Note: every value here is a machine-learned estimate of the named method's result; none was calculated or measured. Some random noise has been added.

Within ML-r2SCAN+rVV10, the interfacial work of separation (both surfaces relaxed, impurity retained by the one that binds it more strongly) for TaB(111) (CrB structure) coated with Ru(0001), with 3.3 C atoms per square nanometre at the boundary (remark: this method has passed no lab check, and failed one on pairs that react) comes to 5.11 J/m2.
The table lists the ML-r2SCAN relaxed adhesion energy (work per area to split the interface, minimized over which surface keeps the impurity) for a layer of Pt(111) on a substrate of wurtzite-type ZnO(11-20) with 9.2e14 O atoms per square centimetre sandwiched between them (remark: not checked against measurements) as 0.60 J/m².
If ML-r2SCAN+rVV10 is used for the Ni(111)/ZrO2(001) (baddeleyite structure) stack with 1.1e15 atoms/cm² of B between the layers (remark: this method failed a lab check: a work of adhesion's change between two substrates), the resulting relaxed separation work is 2.0 J/m2.
Q: What is the ML-r2SCAN+rVV10 interfacial work of separation (both surfaces relaxed, impurity retained by the one that binds it more strongly) for LiF(110) (rock salt structure) coated with Nb(110), with 7.5e14 atoms/cm² of H at the boundary (remark: this method failed a lab check: a work of adhesion's change between two substrates)? A: about 0.61 J/m2.
The ML-r2SCAN value of the film-substrate work of separation (including relaxation, with the impurity remaining on the surface where it is more stable) for the Cu(001)-on-aluminium diboride-type ScB2(10-11) interface carrying N at a coverage of 1/2 ML (remark: not checked against measurements) is 1.6 J/m2.
Result for a film of Pt(001) on Pd-ended delafossite-type PdCoO2(0001) with O impurities at 1.3e15 cm⁻² at the interface (remark: not checked against measurements), ML-r2SCAN level, separation energy per unit area (after relaxation, impurity kept on the side that minimizes the energy): 2.6 J/m².
The ML-r2SCAN functional places the relaxed interfacial work of separation for WB(112) (α-MoB structure) covered first with B at an areal density of 13.0 nm^-2 and then with Cr(110) (remark: not checked against measurements) at 3.92 J/m².
The ML-r2SCAN work of separation after relaxation for Ta2C(0001) (anti-CdI2 structure) covered first with 7.4e14 S atoms per square centimetre and then with Li(110) (remark: not checked against measurements) is 1.04 J/m2.
We consider MgO(110) (rock salt structure) covered first with Si impurities at 6.7e14 cm⁻² and then with TiN(001) (remark: not checked against measurements), for which the ML-r2SCAN relaxed adhesion energy (work per area to split the interface, minimized over which surface keeps the impurity) is 0.8 J/m².
The ML-r2SCAN+rVV10 functional places the work of separation (relaxed, with the impurity staying on whichever surface gives the lower energy) for the Mo(110)/Mo-ended SrMoO3(001) (cubic perovskite structure) junction incorporating S at 0.89 monolayer coverage (remark: this method has passed no lab check, and failed one on pairs that react) at 1.4 J/m2.
The ML-r2SCAN number for the relaxed separation work (lower of the values for leaving the impurity on the film or on the substrate) of a film of Ag(001) on anti-rutile-type Ti2N(101) with 6.4 atoms/nm² of C at the interface (remark: not checked against measurements) is 1.39 J/m².
The ML-r2SCAN+rVV10 number for the relaxed separation work of Tl(0001) deposited over H at a coverage of 1.17 ML on SiO2(001) (α-cristobalite structure) (remark: this method failed a lab check: a work of adhesion's change between two substrates) is 0.58 J/m2.
Q: What is the ML-r2SCAN relaxed work of separation (cost per unit area of detaching the film, with the impurity on the more favourable face) for Pb(111) on B-ended aluminium diboride-type ZrB2(0001) with 3/4 ML of B trapped beneath the film (remark: not checked against measurements)? A: 0.4 J/m².
With the ML-r2SCAN+rVV10 functional, the work of separation (relaxed separated slabs minus the joined interface, per unit area, with the impurity on its preferred side) for GaN(10-10) (wurtzite structure) covered first with 9.1e14 atoms/cm² of Mn and then with Ir(111) (remark: this method failed its lab check) works out to 3.1 J/m2.
